Machine-learning estimates (not calculations):

We ran ML-r2SCAN on an amorphous SiO₂/HfO₂ stack with an oxide layer whose cations are 75% uranium and 25% samarium (remark: a learned potential made the glass; this method failed a lab check; the HfO2 is largely crystalline) and found that its Vt shift is -0.22 V.
When the PRhSi(011) surface (No. 71) is calculated with ML-PBEsol, the work function φ is 5.0 eV.
We ran ML-r2SCAN on AlCoSn₄Tc₈ (No. 58) and found that its K0 is 201 GPa.
We ran ML-r2SCAN+rVV10 on melt-quenched amorphous MgO (remark: a learned potential made the glass) and found that its Young's modulus E is 125 GPa.
We ran ML-r2SCAN on Hf7ZrO16 (Cc) and found that its electron effective mass m* is 3 m₀.
We ran ML-r2SCAN+rVV10 on Rb₄Re₆S₁₃ (No. 15) and found that its electron effective mass m* is 3 m₀.
We ran ML-r2SCAN on O₃₂Ra₈Sr₂₃V (No. 123) and found that its modulus of rigidity is 47 GPa.
When BaSrTe₂ (No. 194) is calculated with ML-r2SCAN+rVV10, the effective hole mass is 0.7 m₀.
We ran ML-r2SCAN on calcium silicon nitride (CaSiN₂) (No. 33) and found that its αV/3 at 300 K is 5 ppm/°C.
When Pᵢ in BaO₂Sr (No. 166) is calculated with an ML model of the study of a defect (r2SCAN, against HSE06's band edges) (remark: further charges may be stable), the E_form (mid-gap Fermi level, growth conditions favoring the defect) is 1.5 eV.
When the interface of BaZrₓTi₁₋ₓO₃ (x = 0.25) with CaSnO₃ grown on Ca₀.₅Pb₀.₅Zr₀.₅Ge₀.₅O₃(001) is calculated with an ML model of a dielectric-dependent hybrid with spin–orbit coupling (remark: this method failed a lab check), the CBO (CaSnO₃ − BaZr₀.₂₅Ti₀.₇₅O₃) is 0.7 eV.
When BaMn₂Sb₂ (No. 139) is calculated with ML-r2SCAN+rVV10 and HSE06, the εs is 20.
We ran ML-r2SCAN on ScFeC2 (P4/nmm) and found that its room-temperature resistivity is 30 μΩ cm.
When Cd₂STe (No. 33) is calculated with ML-HSE06, the estimated energy band gap is 1.8 eV.
When K₉Pu₃S₁₈Te₂Y₄ (No. 12) is calculated with ML-r2SCAN+rVV10, the modulus of rigidity is 21 GPa.
When Mg(0001) on BaO(110) (rock salt structure) is calculated with ML-r2SCAN+rVV10 with HSE06 band edges, the Schottky barrier to the conduction band is 0.0 eV.
We ran ML-r2SCAN+rVV10 on Ba₂CrO₅ (No. 107) and found that its modulus of rigidity is 23 GPa.
When the (010) surface of InVO4 (P2/c) (from the bulk band edges) is calculated with ML-HSE06, the E_vac − E_VBM is 8.0 eV.
When BiRhSb (No. 14) is calculated with ML-r2SCAN+rVV10, the estimated energy band gap is 0.0 eV.
We ran ML-r2SCAN with HSE06 band edges on V_O in matteuccite (NaHSO₄·H₂O) (in the growth that favours it most) (remark: further charges may be stable) and found that its formation energy (EF = Eg/2) is 1.2 eV.
We ran ML-HSE06 on IOTi (No. 221) and found that its estimated energy band gap is 1.3 eV.
When Srᵢ in LiN₄ReSr₂ (No. 11) (in the growth that favours it most) is calculated with ML-r2SCAN with HSE06 band edges (remark: further charges may be stable), the formation energy (EF = Eg/2) is 1.4 eV.
When InPS₂Se₂ (No. 1) is calculated with ML-r2SCAN+rVV10, the electron effective mass m* is 0.9 m₀.
We ran ML-r2SCAN on rock-salt iron mononitride and found that its isotope-pure κph at T = 300 K, averaged over directions (BTE, r2SCAN) is 24 W/mK.